Estimates, from a fitted model

Update: MgH₆C₂ ML-estimated thermal conductivity is 21.8 W/mK.
Ca₃Ga₂ (R-3) has an ML-estimated lattice constant a of approximately 8.36 Å.